Tl<sub>2</sub>Ba<sub>2</sub>Ca<sub>3</sub>Cu<sub>4</sub>O<sub>12</sub> (Tl-2234) / ML-r²SCAN / elastic modulus c<sub>12</sub> 97 GPa